Estimates for ideal, clean interfaces

Compound, Functional, W_sep [J m⁻²]
Cmcm HfTe5(021) on Im-3m Fe(110), ML-r2SCAN+rVV10, 1.81